Machine-learning estimates for real and hypothetical materials

Crystal & Space group & Case & Theory & Result \\
\hline
KRb3FeSe4 & P-62m & - & ML-r2SCAN+rVV10 & Poisson ratio 0.313 \\
LiInTeSe & Cc & - & ML-r²SCAN & volume 29.7 Å³/atom \\
Y3Pt4La2 & C2/m & - & ML-r²SCAN & interband ε2 (5 eV) 8.8 \\
Ag6CuB4O10 & P-1 & at 300 K & ML-r²SCAN & median speed (heat carriers) 1.59 km/s \\
MnNi2F6 & P2/m & - & ML-r2SCAN+U & Debye temperature of the mean phonon frequency 523 K \\
Al3Rh4Zn4 & P-3m1 & - & ML-r²SCAN & interband ε2 (2 eV) 14.5 \\
Al6O5 & P4mm & - & ML-r²SCAN & density 3.04 g/cm³ \\
Cs4RhAgAs2 & Pca2_1 & - & ML-r2SCAN+rVV10 & vibrational free energy (200 K) -34.1 meV/atom \\
magnesium (0001) [P6_3/mmc]/carbon (110) [Fd-3m] junction & - & - & ML-r2SCAN+rVV10 & interface dipole -2.15 eV \\
SrCaU2O8 & P2/m & - & ML-r²SCAN & hole Frohlich coupling 3.4 \\
Li2ReBr6 & P-31m & - & ML-r2SCAN+rVV10 shifted to the HSE06 gap & efficiency of an ideal solar cell 0.5 μm thick by direct absorption 5.9 % \\
Ga2Al2Cr2O9 & Pbam & at 300 K & ML-r²SCAN & tunnelling percent of conductivity 2.8 \\
BeZn3Cr8Te12S4 & Fd-3m & - & ML-r2SCAN+rVV10 and r2SCAN & electron polaron mass 0.353 m_e \\
Ca2MgFe(CO3)4 & P-1 & - & ML-HSE06 & refractive index 1.651 \\
Sr2Cu(OH)6 & P21/c & - & ML-r²SCAN & log moment slope with log volume 0.05 \\
Ca3Pd4Ag & R-3m & - & ML-r²SCAN & hydrostatic bulk modulus 76 GPa \\
TbCu4Pt & P-1 & - & ML-r²SCAN & interband ε2 (0.5 eV) 101 \\
K2Sc2ZrTe6 & Pbam & - & ML-r2SCAN + SOC & valence spin splitting 0.00 meV \\
K2MnU3O11 & R3 & - & ML-r2SCAN+U shifted to the HSE06 gap & birefringence at 589 nm 0.027 \\
Li4RhO8 & P-1 & - & ML-r2SCAN+U & universal anisotropy index 1.76 \\
Na3KGe11Si12 & Pm-3n & - & ML-r2SCAN+rVV10 & volume 21.5 Å³/atom \\
LaAu2Cu & R-3m & - & ML-r²SCAN & interband ε2 (1.5 eV) 18.4 \\
Al2SbAs & P-4m2 & - & ML-r2SCAN+rVV10 & predicted band gap with spin-orbit coupling 0.78 eV \\
MgCu2S2 & P-3m1 & - & ML-r²SCAN & cohesive energy 3.84 eV/atom \\